{"compound": "CuAsF6", "space_group": "Fm-3m", "method": "ML-r²SCAN", "compression modulus [GPa]": 57}
{"compound": "SrPt2Bi2", "space_group": "P4/nmm", "system": "(001) surface", "method": "an ML model of the study of adsorption in HSE06 (starting from r²SCAN's structures)", "hybrid-DFT (HSE06) adsorption energy for *S [eV]": -0.86}
{"compound": "SrSn₃S₄", "space_group": "R3̄m", "method": "ML-r²SCAN", "modulus of rigidity [GPa]": 31.1}
{"compound": "In0.1875Ga0.8125As/In0.0625Ga0.9375As on InP(001)", "method": "ML-HSE06 + SOC", "remark": "this method failed a lab check", "conduction band step from the first layer to the second layer [eV]": 0.07}